# Machine-learning estimates for materials that may not exist

hydrogen in aluminum at 500 K / ML-r²SCAN / ΔG_seg (bulk → GB): -0.20 eV
two-layer SnSb2Te4 slab / ML-r²SCAN+rVV10 (remark: this method failed a lab check) / work of separation: 0.326 J/m^2
Lu2BeO4 (I4/mmm) / ML-r²SCAN+U / shear modulus G: 112 GPa
Mg-Au-In compound Mg4Au5In (P4/mmm) / ML-r²SCAN / estimated Eg: 0.00 eV